Properties predicted by machine learning for known or invented materials (not first-principles results):

Calculations on Ag1 Se1 Sm1 Sr1 Te2 [Cmcm] with ML-r2SCAN+rVV10 yield an incompressibility of 46.1 GPa. Calculations on Ag1 S4 Sn1 Te1 [P-1] with ML-r2SCAN meta-GGA yield an incompressibility of 27.8 GPa.